ML-r²SCAN gives CsRb₂FTe (P4/mmm, No. 123) a non-SOC r2SCAN band gap of 2.61 eV.
ML-r²SCAN gives Sr₂InSbO₆ (Fm3̄m, No. 225) a non-SOC r2SCAN band gap of 2.24 eV.